Properties predicted by machine learning:

formula, symmetry, method, result
monoclinic Ba₂InSi₂BTeSe₆, P2₁/c, ML-DFT-HSE06, electronic dielectric constant 6.1
trigonal BaSr₂As₂, P3̄m1, ML-r²SCAN and r²SCAN+rVV10, electronic dielectric constant 6.4
Sr3Fe2TeO9, P63mc, ML-r²SCAN+U and HSE06, electronic dielectric constant 4.2
triclinic InAlSi₂S₆, P1, ML-DFT-r2SCAN, ion-clamped dielectric constant (r²SCAN) 5.5